ML-r²SCAN predicts that Cd₃HgTe₄O₁₂ (Pnma, #62) has a static relative permittivity of 15.4. ML-r2SCAN with hybrid band edges predicts that an AlLuO₃/GaP stack (remark: a learned potential made the glass; this method failed a lab check) has a conduction-band offset ΔE_c (AlLuO₃ relative to GaP) of 1.61 eV. ML-r²SCAN predicts that Fr₂RbHfOF₅ (I4mm, #107) has an electron band mass of 0.44 m0. ML-r2SCAN+rVV10 predicts that YGaTe₂ (P1, #1) has a bulk elastic modulus of 42.4 GPa. ML-r²SCAN predicts that LaB6 on diamond(001) has an interfacial energy γ of 4.23 J/m2. ML-r²SCAN gives RhBi on GaN(0001) an interfacial energy γ of 1.64 J/m2. ML-r²SCAN predicts that La₁₀InSnGe₄ (I4₁/amd, #141) has a formation enthalpy of -0.79 eV/atom. ML-r2SCAN+rVV10 gives KMnSb (P4/nmm, #129) (remark: without LO-TO splitting) a maximum zone-center phonon frequency (no LO-TO splitting) of 199 cm-1. ML-r2SCAN+rVV10 predicts that Rb₂MgBr₃Cl (Immm, #71) has an electron band mass of 0.38 m0. an ML model of a dielectric-dependent hybrid + spin-orbit coupling predicts that K0.5Ag0.5NbO3/KNbO3 on BiAl0.25Sc0.75O3(001) (remark: this method failed a lab check) has a ΔE_c (KNbO₃ relative to K₀.₅Ag₀.₅NbO₃) of -0.09 eV. ML-r²SCAN predicts that La₃V₄AsO₁₆ (P2₁, #4) has a static relative permittivity of 14.7. ML-r²SCAN gives YSn₅Zr₁₀O₂₉F (P1, #1) an estimated bandgap energy of 2.65 eV. ML-HSE06 + spin-orbit coupling predicts that the GaSb–AlAsSb (Sb fraction 0.1875) heterointerface on AlAs₀.₈₇₅Sb₀.₁₂₅(110) (remark: this method failed a lab check) has a ΔE_v (GaSb relative to AlAs₀.₈₁₂₅Sb₀.₁₈₇₅) of 1.37 eV. ML-r²SCAN predicts that a-Si-Ta-Y-O (cation ratio Si:Ta:Y = 59:30:11) (remark: a learned potential made the glass) has an estimated electronic band gap taking tail states into account of 4.01 eV. ML-HSE06 on a learned potential's paths gives Oᵢ diffusion in Co₂O₃ (Fddd, #70) (ion charge: -2, path: the easiest) a migration barrier E_m of 0.99 eV. ML-r²SCAN gives the (10-12) face of ThNbMn₃ (P6₃/mmc, #194) a work function Φ of 3.53 eV.